Machine-learning estimates, not calculations

Formula	Method	Ideal work of separation (W_sep) [J/m²]
TiAl(110) grown on CuAl(001)	ML-estimated r²SCAN+rVV10	3.5